These calculated values have been blurred a little, so none is exact

Crystal & Symmetry & System & Theory & Remark & Binding energy (positive if they attract) (La_Hf(-1) + Ta_Hf(-5) → La_Hf–Ta_Hf(-6)) [eV] \\
\hline
orthorhombic HfO$_2$ & Pca2$_1$ & $\mathrm{Ta_{Hf}}$–$\mathrm{La_{Hf}}$ center & approximate HSE06 hybrid DFT & some electrons of La_Hf–Ta_Hf(-6) may be the host's own; La_Hf–Ta_Hf(-6) may not be converged; some electrons of Ta_Hf(-5) may be the host's own; Ta_Hf(-5) may not be converged & -0.28 \\